ML-r²SCAN gives monoclinic Cr₆NiS₅ in C2/m, monoclinic an interband ε2 (3 eV) of 9.
ML-r²SCAN predicts that Ir4NiRu3 in I4/mmm has an interband ε2 (3 eV) of 20.
ML-r²SCAN gives tetragonal Y₂Rh₄ZnGa₃ in P4̄m2, tetragonal an interband ε2 (3 eV) of 11.
ML-r²SCAN predicts that orthorhombic Cu₄Pd₃Si in Immm, orthorhombic has an interband ε2 (3 eV) of 9.
ML-r²SCAN gives tetragonal Sc₂Rh₄Pd₂O in I4/mmm, tetragonal an interband ε2 (3 eV) of 17.
ML-r²SCAN gives trigonal Ni₂IrZn₆ in P3̄m1, trigonal an interband ε2 (3 eV) of 12.
ML-r²SCAN gives YIr6GeSb3 in P-6m2 an interband ε2 (3 eV) of 17.
ML-r2SCAN+U gives monoclinic Sn₂VO₅ in Cc, monoclinic an interband ε2 (3 eV) of 1.2.
ML-r²SCAN predicts that orthorhombic LaGe₂Al₅ in Immm, orthorhombic has an interband ε2 (3 eV) of 20.
ML-r²SCAN predicts that tetragonal SrCu₄Ag₈ in I4/mmm, tetragonal has an interband ε2 (3 eV) of 5.3.
ML-r²SCAN predicts that tetragonal Mg₄Rh₃Pd in I4/mmm, tetragonal has an interband ε2 (3 eV) of 8.
ML-r²SCAN gives orthorhombic RuGe₂ in Pnnm, orthorhombic an interband ε2 (3 eV) of 20.
ML-r2SCAN+rVV10 predicts that cubic Sr₃GaN in Pm3̄m, cubic has an interband ε2 (3 eV) of 6.1.
ML-r²SCAN predicts that V3Ru3Pt2 in Pmmm has an interband ε2 (3 eV) of 28.
ML-r²SCAN predicts that rhombohedral Sc₈TiAs₃Se₄ in R3̄m, rhombohedral has an interband ε2 (3 eV) of 7.6.
ML-r²SCAN predicts that tetragonal Ti₂MgRh₂CuAl₂ in P4̄m2, tetragonal has an interband ε2 (3 eV) of 15.
ML-r²SCAN predicts that cubic TiTaCrRu in F4̄3m, cubic has an interband ε2 (3 eV) of 26.
ML-r²SCAN gives tetragonal La₂EuAs₄Pd₂Rh in P4/mmm, tetragonal an interband ε2 (3 eV) of 10.
ML-r²SCAN gives cubic Ca₂AlGa₂Bi₂ in Fm3̄m, cubic an interband ε2 (3 eV) of 13.
ML-r²SCAN gives trigonal Mg₃Ni₉GaN₂ in P3̄m1, trigonal an interband ε2 (3 eV) of 10.
ML-r²SCAN predicts that orthorhombic Ca₂Ti₁₀CrGa₈ in Cmcm, orthorhombic has an interband ε2 (3 eV) of 14.
ML-r²SCAN predicts that hexagonal BaZr₆Hf₂ in P6̄2m, hexagonal has an interband ε2 (3 eV) of 14.
ML-r²SCAN gives orthorhombic Sc₆Al₃SiB₁₈ in Pbam, orthorhombic an interband ε2 (3 eV) of 13.
ML-r²SCAN gives PtLa2B18 in P4/mmm an interband ε2 (3 eV) of 8.
ML-r²SCAN gives orthorhombic ScHfW₃C₅ in Pmm2, orthorhombic an interband ε2 (3 eV) of 16.
ML-r²SCAN gives Ca2AgGa3 in Cm an interband ε2 (3 eV) of 13.
ML-r²SCAN gives monoclinic Pt₈InGe₂ in C2/m, monoclinic an interband ε2 (3 eV) of 13.
ML-r²SCAN predicts that monoclinic Sc₄Ta₁₄Ga₅Rh in P2₁/m, monoclinic has an interband ε2 (3 eV) of 16.
ML-r²SCAN gives orthorhombic Sr₂Ni₅Zn₅ in Pmmm, orthorhombic an interband ε2 (3 eV) of 9.
ML-r²SCAN predicts that orthorhombic LaRh₃SiNi in Cmcm, orthorhombic has an interband ε2 (3 eV) of 14.
ML-r²SCAN gives NbLuZn2 in P4/mmm an interband ε2 (3 eV) of 15.
ML-r²SCAN predicts that orthorhombic NiPr₄Ru in Cmmm, orthorhombic has an interband ε2 (3 eV) of 14.